Estimated by a model fitted to DFT

ML-predicted HSE06 gives a complex of Y in place of one Ga atom and interstitial Fe in wurtzite GaN [P63mc] (remark: shallow levels aren't counted) a thermodynamic +3/+2 level above the valence band of 0.16 eV. ML-estimated HSE06 gives a nearest-neighbor pair of interstitial Cu and an extra, interstitial C atom in HfO2 [Pca21] (remark: shallow levels aren't counted) a ε(-1/-3) referenced to the valence band edge of 5.21 eV. ML-predicted HSE06 predicts that Sb substituting for Si adjacent to the C monovacancy in 3C-SiC [F-43m] (remark: shallow levels aren't counted) has a +3/+2 charge-state transition energy above the VBM of 0.78 eV. surrogate HSE06 gives Ga in place of one O atom next to a N_O substitution in θ-Al2O3 (remark: shallow levels aren't counted) a (+2/0) level measured from the valence band maximum of 3.19 eV.